Machine-learning estimates, not calculations

Formula; Space group; Case; Theory; Result
diamond cubic Si; Fd-3m; N at an interstitial site as a nearest neighbour of substitutional Pt on the Si site; ML-predicted HSE06; defect-pair binding energy for Pt_Si(0) + N_i(0) → Pt_Si–N_i(0) 1.47 eV
wurtzite GaN; -; Ge replacing a Ga atom paired with Nb substituting for Ga; estimated HSE06; charge-neutral pair binding energy 0.08 eV
wurtzite AlN; -; complex of Sn on the Al site and Zn substituting for Al; ML-HSE06; binding energy (positive if they attract) (Sn_Al(+1) + Zn_Al(0) → Sn_Al–Zn_Al(+1)) 0.1 eV
β-Si3N4; -; Sb on Si's site next to Y on Si's site; estimated HSE06; binding energy of the -4 complex -0.95 eV
4H-SiC; P63mc; complex of Zn occupying one Si site and substitutional In on the Si site at nearest-neighbour separation; ML-estimated HSE06; binding energy (positive if they attract) (In_Si(0) + Zn_Si(0) → In_Si–Zn_Si(0)) 0.32 eV
InGaZnO4; P2/m; Sn_In substitutional defect paired with the Hf-on-Ga substitution at nearest-neighbour distance, an ordered alloy; ML-estimated HSE06; binding energy for all-neutral constituents -0.23 eV
C; Fd-3m; Ge on C's site next to Ti on C's site; ML-estimated HSE06; complex binding energy for total charge -1 -1.2 eV
zircon-type HfSiO4; -; Ba_Si-Ni_i pair; ML-estimated HSE06; binding energy with the Fermi level at the conduction band's bottom -0.62 eV